Output of a DFT surrogate for known or invented materials (not first-principles results):

BiInWO$_{6}$ in P$\bar{3}$1c
functional: ML-r2SCAN
predicted least direct gap slope with log volume: 4.65 eV